# ML estimates for known or invented materials (not simulated directly)

We ran ML-r2SCAN on the (001) Ta8GePd3 surface (space group P4/nmm) and found that its surface formation energy is 1.66 J/m².
When Au2Ge2O7 (space group P6322) (temperature: 300) is calculated with ML-r2SCAN, the r2SCAN-BTE orientationally averaged lattice thermal conductivity at room temperature in the isotopically pure limit is 7.5 W/m·K.
When NaNpTeSe (space group P-3m1) is calculated with ML-r2SCAN+rVV10, the hole eff. mass is 0.95 m₀.
We ran ML-r2SCAN with HSE06 band edges on the SiGe(100)–Sc5Pb3 interface (remark: this method failed a lab check) and found that its n-type Schottky barrier height is 0.31 eV.